Calculated results with some random noise added

Crystal  Symmetry  System  Method  Remark  Result
wurtzite beryllia  No. 186  In<sub>i</sub> diffusion, triply positive  approximate r2SCAN meta-GGA  In r2SCAN a form with the displaced host atom further from the guest, or the host further rearranged, lies up to 0.2 eV below the lowest compact form  migration barrier within the (0 0 1) plane 2.37 eV
AlN (aluminum nitride)  -  B dopant on an Al site complexed with the N self-interstitial (B<sub>Al</sub>–N<sub>i</sub>)  approximate HSE06 hybrid DFT  the host may rearrange around B_Al–N_i(-3); B_Al–N_i(-3) may not be converged  E(−1/−3) - E<sub>VBM</sub> 4.93 eV
Si (silicon)  -  substitutional N complexed with the O interstitial (N<sub>Si</sub>–O<sub>i</sub>)  approximate HSE06 hybrid DFT  -  complex binding energy (N<sub>Si</sub>[0] + O<sub>i</sub>[0] -> (N<sub>Si</sub>-O<sub>i</sub>)[0], positive if bound) 0.94 eV
3C-SiC  F-43m  vacancy of C next to interstitial H  approximate HSE06 hybrid DFT  -  complex binding energy (V<sub>C</sub>[+2] + H<sub>i</sub>[−1] -> (V<sub>C</sub>-H<sub>i</sub>)[+1], positive if bound) 2.29 eV
zinc-blende boron arsenide  No. 216  B-vacancy-assisted migration of B-site Ge, doubly negative  approximate r2SCAN meta-GGA  -  three-dimensional migration energy 3.36 eV
HfZrO<sub>4</sub> (HZO)  No. 7  Mg dopant on a Hf site complexed with an Y dopant on a Hf site (Mg<sub>Hf</sub>–Y<sub>Hf</sub>), ordered alloy  approximate HSE06 hybrid DFT  Mg_Hf–Y_Hf can rearrange into a lower defect; the host may rearrange around Mg_Hf(0)  complex binding energy (Mg<sub>Hf</sub>[0] + Y<sub>Hf</sub>[−1] -> (Mg<sub>Hf</sub>-Y<sub>Hf</sub>)[−1], positive if bound) 0.77 eV
theta-Al2O3  C2/m  N on O's site next to N on O's site  approximate HSE06 hybrid DFT  -  E(+3/+2) - E<sub>VBM</sub> 0.89 eV
InGaZnO4  P2/m  N on O's site next to Si on Ga's site, an ordered alloy  approximate HSE06 hybrid DFT  -  complex binding energy (N<sub>O</sub>[−1] + Si<sub>Ga</sub>[+1] -> (N<sub>O</sub>-Si<sub>Ga</sub>)[0], positive if bound) 0.63 eV
zinc-blende boron nitride  No. 216  Si<sub>i</sub> diffusion, net charge 0  approximate HSE06 hybrid DFT  At the highest saddle the closed shell isn't the lowest electronic state  three-dimensional migration energy 5.97 eV
cubic scandia  No. 206  Al dopant on a Sc site complexed with a F dopant on an O site (Al<sub>Sc</sub>–F<sub>O</sub>)  approximate HSE06 hybrid DFT  -  complex binding energy (neutral pair from neutral constituents, positive if bound) 0.25 eV
baddeleyite-type hafnia  -  N dopant on an O site complexed with a Ta dopant on a Hf site (N<sub>O</sub>–Ta<sub>Hf</sub>)  approximate HSE06 hybrid DFT  N_O–Ta_Hf(+6) has rearranged away from the named sites; N_O–Ta_Hf(+6) may not be converged; N_O(+5) may not be converged  complex binding energy (N<sub>O</sub>[+5] + Ta<sub>Hf</sub>[+1] -> (N<sub>O</sub>-Ta<sub>Hf</sub>)[+6], positive if bound) -1.08 eV
rhombohedral yttrium oxyfluoride  No. 166  Ar<sub>i</sub> diffusion, net charge 0  approximate r2SCAN meta-GGA  -  migration barrier within the (0 0 1) plane 1.24 eV
monoclinic zirconium dioxide  -  Ga dopant on a Zr site complexed with a Ti dopant on a Zr site (Ga<sub>Zr</sub>–Ti<sub>Zr</sub>)  approximate HSE06 hybrid DFT  the host may rearrange around Ga_Zr–Ti_Zr(+2); the host may rearrange around Ga_Zr(+2); the host may rearrange around Ti_Zr(+2)  complex binding energy (Fermi level at the host's own trapped hole's level, positive if bound) 0.39 eV
cubic Y2O3  Ia-3  vacancy of O next to a vacancy of Y  approximate HSE06 hybrid DFT  -  complex binding energy (Fermi energy at the conduction band edge, positive if bound) -0.19 eV
Ge (germanium)  -  substitutional As complexed with substitutional N (As<sub>Ge</sub>–N<sub>Ge</sub>)  approximate HSE06 hybrid DFT  -  complex binding energy (Fermi energy at mid-gap, positive if bound) 1.15 eV
GaP  F-43m  B migration by the vacancy mechanism, zinc-blende, on Ga's site, paired with a vacancy of Ga, charge -3  approximate r2SCAN meta-GGA  The lowest form's or the saddle's largest moves, in the smaller cell and then in HSE06, add up to over 0.8 Å, so HSE06's value is less sure  three-dimensional migration energy 3.53 eV
ZnO  P63mc  vanadium migration by the interstitial mechanism, wurtzite, charge +3, unpaired electrons: 2  approximate HSE06 hybrid DFT  In r2SCAN a form with the displaced host atom further from the guest, or the host further rearranged, lies up to 0.3 eV below the lowest compact form  three-dimensional migration energy 1.97 eV
GaAs (gallium(III) arsenide)  -  Ta<sub>i</sub> diffusion, doubly positive, unpaired electrons: 3  approximate r2SCAN meta-GGA  If the spin changes on the way, to 1 unpaired electrons, the barrier in r2SCAN could be as low as 1.73 eV  three-dimensional migration energy 1.82 eV
argutite (germania)  -  N dopant on an O site complexed with a N dopant on an O site (N<sub>O</sub>–N<sub>O</sub>)  approximate HSE06 hybrid DFT  -  E(+3/+2) - E<sub>VBM</sub> 1.3 eV
zinc-blende ZnS  No. 216  Si<sub>i</sub> diffusion, net charge 0  approximate HSE06 hybrid DFT  At the highest saddle the closed shell isn't the lowest electronic state  three-dimensional migration energy 0.7 eV
wurtzite GaN  P63mc  Mn on Ga's site next to a vacancy of N  approximate HSE06 hybrid DFT  -  complex binding energy (Fermi energy at the conduction band edge, positive if bound) 1.46 eV
2H-tungsten diselenide  -  Se vacancy complexed with the W vacancy (V<sub>Se</sub>–V<sub>W</sub>)  approximate HSE06 hybrid DFT  a lower state of v_Se–v_W(-1) may be missing  complex binding energy (V<sub>Se</sub>[0] + V<sub>W</sub>[−1] -> (V<sub>Se</sub>-V<sub>W</sub>)[−1], positive if bound) 2.43 eV
zinc-blende InP  F-43m  Be on In's site next to Zn on In's site  approximate HSE06 hybrid DFT  the host may rearrange around Be_In–Zn_In(0)  E<sub>CBM</sub> - E(0/−2) 1.21 eV
rhombohedral perovskite LAO  -  Ca dopant on a La site complexed with the La vacancy (Ca<sub>La</sub>–V<sub>La</sub>)  approximate HSE06 hybrid DFT  the host may rearrange around Ca_La–v_La(0)  complex binding energy (neutral pair from neutral constituents, positive if bound) 1.42 eV